* magnesium molybdate (MgMoO4) (P2/c), H interstitial defect: an ML model of the study of a defect (r²SCAN, against HSE06's band edges) (remark: further charges may be stable) defect's formation energy in mid-gap, under the growth that favours it -0.6 eV
* ZnSiO3 (Pbcn), interstitial H: an ML model of the study of a defect (r²SCAN, against HSE06's band edges) (remark: further charges may be stable) defect's formation energy in mid-gap, under the growth that favours it 0.5 eV
* tin disulfide (SnS2) (Fdd2), S vacancy, in the growth that favours it most: ML-r²SCAN+rVV10 with HSE06 band edges (remark: further charges may be stable) formation energy with Fermi level in mid gap 0.8 eV
* CuVO3 (R-3), N substitutional on O, in the growth that favours it most: ML-r²SCAN with HSE06 band edges (remark: further charges may be stable) formation energy with Fermi level in mid gap 2.6 eV
* SrGa4O7 (C2/c), Ga vacancy, in the growth that favours it most: ML-r²SCAN with HSE06 band edges (remark: further charges may be stable) formation energy with Fermi level in mid gap 4.8 eV
* CAS2 (CaAl2Si2O8) (P-1), antisite Si on the Al sublattice, in the growth that favours it most: ML-r²SCAN with HSE06 band edges (remark: further charges may be stable) formation energy with Fermi level in mid gap -0.7 eV
* Y3Ga5O12 (Ia-3d), Sm on Y's site, in the growth that favours it most: ML-r²SCAN with HSE06 band edges (remark: further charges may be stable) formation energy with Fermi level in mid gap 0.1 eV
* strontium orthoplumbate (Sr2PbO4) (Pna21), Si interstitial defect: an ML model of the study of a defect (r²SCAN, against HSE06's band edges) (remark: further charges may be stable) defect's formation energy in mid-gap, under the growth that favours it 2.9 eV
* cadmium selenide (CdSe) (F-43m), Pd interstitial defect: an ML model of the study of a defect (r²SCAN, against HSE06's band edges) (remark: further charges may be stable) defect's formation energy in mid-gap, under the growth that favours it 1.4 eV
* BiICl2 (C2/m), Bi vacancy: an ML model of the study of a defect (r²SCAN+rVV10, against HSE06's band edges, with one trapped carrier's self-interaction removed) (remark: further charges may be stable) defect's formation energy in mid-gap, under the growth that favours it 1.8 eV
* K3BAs2 (C2/c), C substitutional on As, in the growth that favours it most: ML-r²SCAN+rVV10 with HSE06 band edges (remark: further charges may be stable) formation energy with Fermi level in mid gap 2.4 eV
* calcium zinc oxysulfide (CaZnOS) (P63mc), Sn substitutional on Ca: an ML model of the study of a defect (r²SCAN, against HSE06's band edges) (remark: further charges may be stable) defect's formation energy in mid-gap, under the growth that favours it 1.2 eV
* Sn3SiO8 (Immm), Al on Sn's site, in the growth that favours it most: ML-r²SCAN with HSE06 band edges (remark: further charges may be stable) formation energy with Fermi level in mid gap 0.8 eV
* Ca3SbCl3 (Pm-3m), Li on Ca's site, in the growth that favours it most: ML-r²SCAN+rVV10 with HSE06 band edges (remark: further charges may be stable) formation energy with Fermi level in mid gap 0.5 eV
* Sr3AlSb3 (Cmce), O substitutional on Sb, in the growth that favours it most: ML-r²SCAN+rVV10 with HSE06 band edges (remark: further charges may be stable) formation energy with Fermi level in mid gap 1.9 eV
* CsDyBeTe3 (P-1), Ca on Dy's site, in the growth that favours it most: ML-r²SCAN+rVV10 with HSE06 band edges (remark: further charges may be stable) formation energy with Fermi level in mid gap -0.1 eV
* silicon carbide (SiC) (P63mc), vanadium substitutional on Si, in the growth that favours it most: ML-r²SCAN with HSE06 band edges (remark: further charges may be stable) formation energy with Fermi level in mid gap 2.7 eV
* monazite-type bismuth arsenate, Pb substitutional on Bi, in the growth that favours it most: ML-r²SCAN with HSE06 band edges (remark: further charges may be stable) formation energy with Fermi level in mid gap 0.2 eV
* Au2S (P43212), S vacancy, in the growth that favours it most: ML-r²SCAN with HSE06 band edges (remark: further charges may be stable) formation energy with Fermi level in mid gap 1.1 eV
* MgCd3Te4 (P-43m), Co on Mg's site, in the growth that favours it most: ML-r²SCAN+rVV10 with HSE06 band edges (remark: further charges may be stable) formation energy with Fermi level in mid gap 0.5 eV
* As2Se3 (P21/c), Al on As's site, in the growth that favours it most: ML-r²SCAN+rVV10 with HSE06 band edges (remark: further charges may be stable) formation energy with Fermi level in mid gap 0.7 eV
* Ga3ScO6 (R-3), Zr on Sc's site, in the growth that favours it most: ML-r²SCAN with HSE06 band edges (remark: further charges may be stable) formation energy with Fermi level in mid gap -0.5 eV
* Zr3SiO8 (I-42m), H interstitial defect: an ML model of the study of a defect (r²SCAN, against HSE06's band edges) (remark: further charges may be stable) defect's formation energy in mid-gap, under the growth that favours it 1.1 eV
* SrLa2O4 (Cm), La vacancy, in the growth that favours it most: ML-r²SCAN with HSE06 band edges (remark: further charges may be stable) formation energy with Fermi level in mid gap 0.8 eV